1. NaCuF3 (#127): ML-r²SCAN and HSE06 εs 7